A fitted model's guesses (not calculations):

ScAlTiO5 [Pnma]; ML-r2SCAN+rVV10; predicted band gap: 3.67 eV